Estimates, from a fitted model

# ML-estimated band gap energy [electron volts]; ML-estimated melting temperature T_m [K]; ML-estimated volume per atom [Å³]
Ge0.09Sn0.91Te = 0.25 951 31.3
Ca7H12Cl2 = 4.09 1242 13.39
BiZn2PO6 = 3.31 1229 12.43
Ba0.97Cd0.03Se = 3.45 1952 35.3
Li2CuSbS3 = 1.71 872 19.52
SrKF3 = 10.26 1372 18.83
Ca1.6Mg0.4CuO3 = 1.62 1900 12.15
Mg2.55Ba0.45P2O8 = 7.59 1573 12.01
GeRe0.001Se1.999 = 2.35 948 27.7
TmCu3Te2.94Se0.06 = 0.29 1331 23.0
Na2PbO3 (sodium metaplumbate) = 2.60 1320 12.94
RbPb3O2 = 1.02 902 25.2
KSb3PbS6 = 1.65 846 26.2
Tb3AuS6 = 1.85 1645 21.6
Cs0.08Rb0.92TbS2 = 3.70 1847 27.7
EuK2SiSe4 = 2.24 1215 29.6
Ba2GdTaO6 (barium gadolinium tantalum oxide) = 4.61 2614 15.35
NbBr3O (C2/m, No. 12) = 2.29 587 26.7
Al0.25Ga1.75Se3 = 2.40 1249 24.7
ZnBa2Br2O2 = 3.81 1202 22.8
Sr2Ga0.95Al0.05NbO6 (I4/m, No. 87) = 3.84 2086 12.21
InBiSe3O9 = 3.86 953 14.98
Bi2Mo1.2W1.8O12 = 2.94 1128 13.84
GdCuTeO = 2.15 1700 18.84